Output of a DFT surrogate (not first-principles results).

Calculations on a-SiO2-SrO-MgO (39 mol% SrO and 8 mol% MgO, balance SiO2) with ML-r2SCAN+rVV10 (remark: a learned potential made the glass) yield a density ρ of 3.41 g/cc. With ML-r2SCAN+rVV10, we obtain for a-Al0.8Ca0.11Si0.09OxNy (N/(N+O) = 0.17) (remark: a learned potential made the glass) a density ρ of 3.03 g/cc. With ML-r2SCAN+rVV10, we obtain for a-Sb14Se66W20 (remark: a learned potential made the glass) a density ρ of 6.03 g/cc. Calculations on a-SnO2-SrO-ZnO (23 mol% SrO and 8 mol% ZnO, balance SnO2) with ML-r2SCAN+rVV10 (remark: a learned potential made the glass) yield a density ρ of 5.96 g/cc. Calculations on amorphous Sr53Ta29Ti18 oxide with ML-r2SCAN+rVV10 (remark: a learned potential made the glass) yield a density ρ of 5.52 g/cc. Calculations on amorphous Zr47La26Si20Mg7 oxide with ML-r2SCAN+rVV10 (remark: a learned potential made the glass) yield a density ρ of 5.06 g/cc. With ML-r2SCAN+rVV10, we obtain for a-SnO2-Al2O3-HfO2 (16.6 mol% HfO2 and 10.5 mol% Al2O3, balance SnO2) (remark: a learned potential made the glass) a density ρ of 6.58 g/cc. Calculations on amorphous Ir7Ni72Ta21 alloy with ML-DFT-r2SCAN (remark: a learned potential made the glass) yield a density ρ of 12.63 g/cc. Calculations on a-Hf0.83Al0.11Y0.06O1.915 with ML-r2SCAN+rVV10 (remark: a learned potential made the glass) yield a density ρ of 8.76 g/cc. With ML-r2SCAN+rVV10, we obtain for a-Al42S21Se37 (remark: a learned potential made the glass) a density ρ of 3.33 g/cc. Calculations on a-CaO-TiO2 (41 mol% TiO2, balance CaO) with ML-r2SCAN+rVV10 (remark: a learned potential made the glass) yield a density ρ of 3.33 g/cc. With ML-r2SCAN+rVV10, we obtain for a-Ga2O3-SiO2 (42.5 mol% SiO2, balance Ga2O3) (remark: a learned potential made the glass) a density ρ of 4.23 g/cc. With ML-r2SCAN+rVV10, we obtain for amorphous Si79W12Bi9 oxide (remark: a learned potential made the glass) a density ρ of 3.29 g/cc. Calculations on a-Sr0.86La0.1Si0.04O1.09 with ML-r2SCAN+rVV10 (remark: a learned potential made the glass) yield a density ρ of 4.56 g/cc. With ML-r2SCAN+rVV10, we obtain for a-As17Ge43S14Te26 (remark: a learned potential made the glass) a density ρ of 4.92 g/cc. Calculations on amorphous Si63Mg37 oxynitride with 26% N with ML-r2SCAN+rVV10 (remark: a learned potential made the glass) yield a density ρ of 2.79 g/cc. With ML-DFT-r2SCAN, we obtain for amorphous B7Mo74W19 alloy (remark: a learned potential made the glass) a density ρ of 11.48 g/cc. With ML-r2SCAN+rVV10, we obtain for a-SiO2-ZnO (47 mol% ZnO, balance SiO2) (remark: a learned potential made the glass) a density ρ of 3.47 g/cc. With ML-r2SCAN+rVV10, we obtain for a-GeOxNy (N/(N+O) = 0.37) (remark: a learned potential made the glass) a density ρ of 4.38 g/cc. Calculations on a-Ti0.76Ba0.24O1.76 with ML-r2SCAN+rVV10 (remark: a learned potential made the glass) yield a density ρ of 4.37 g/cc. Calculations on a-Ga12Se53Te35 with ML-r2SCAN+rVV10 (remark: a learned potential made the glass) yield a density ρ of 5.01 g/cc. With ML-DFT-r2SCAN, we obtain for amorphous Fe91Ni9 (remark: a learned potential made the glass) a density ρ of 7.71 g/cc. With ML-r2SCAN+rVV10, we obtain for amorphous As26Cl65Te9 (remark: a learned potential made the glass) a density ρ of 3.41 g/cc. Calculations on a-As13Ge23Te64 with ML-r2SCAN+rVV10 (remark: a learned potential made the glass) yield a density ρ of 5.34 g/cc.